crystalline Re3Ti/amorphous HfSiO4 stack by ML-r2SCAN meta-GGA (remark: a learned potential made the glass; this method failed a lab check) -> effective work function (EWF) 4.46 eV
a-GeSbSeS (atomic ratio Ge:Sb:Se:S = 40:26:25:9) by ML-r2SCAN+rVV10 (remark: a learned potential made the glass) -> dens. 5.07 g/cm³
Pm-3m TiTc(111) on R-3m HgIn(01-12) by ML-r2SCAN+rVV10 (remark: this method failed a lab check) -> work of interfacial separation 3.19 J/m^2
VNi2Ga/Si(110), with F segregation by ML-r2SCAN with HSE06 band edges (remark: this method failed a lab check) -> electron injection barrier 0.44 eV
a-Sn29.6In4.4O65.9 by ML-r2SCAN with HSE06's shift (remark: a learned potential made the glass; this method failed a lab check) -> estimated Tauc optical gap 2.14 eV
a-Ta19Si11.2O69.8 by ML-r2SCAN with HSE06's shift (remark: a learned potential made the glass; this method failed a lab check) -> estimated Tauc optical gap 4.95 eV
two-layer Ta3GeTe6 slab by ML-r2SCAN+rVV10 (remark: this method failed a lab check) -> interlayer separation energy 0.364 J/m^2
a-Zr–Al–Hf–O–N (26.1 at.% Zr, 6.9 at.% Al, 3.3 at.% Hf, 52.9 at.% O and 10.8 at.% N) by ML-r2SCAN+rVV10 (remark: a learned potential made the glass) -> elastic modulus 148 GPa